Crystal & Theory & Remark & Φ_Bn [eV] \\
\hline
Pm-3m PrCd(111) on Fm-3m CaF2(111), fit 3 & ML-r²SCAN+rVV10 with HSE06 band edges & this method failed a lab check; 4f levels left out & 1.80 \\